Estimates, from a fitted model

# ML-estimated fundamental gap [electron-volts]; ML-estimated enthalpy of formation from the elements [eV/atom]; ML-estimated Young's modulus [GPa]
Ba$_{2}$HgZnCu$_{4}$S$_{8}$ = 1.58, -0.9, 66
Co3Te0.96Se0.04O6 = 2.32, -1.3, 160
Sn$_{0.74}$Ge$_{0.26}$S = 1.28, -0.50, 47
Zn$_{2}$AsN$_{3}$ = 2.85, -0.20, 220
Sb$_{2}$S$_{2.7}$Se$_{0.3}$ = 1.52, -0.28, 39
ErIO (space group P4/nmm, tetragonal) = 4.45, -3.0, 60
Rb$_{2}$Ba$_{2}$Ag$_{4}$Ge$_{3}$O$_{11}$ = 2.77, -1.7, 60
LaBiFe2O5.85S0.15 = 1.78, -2.1, 130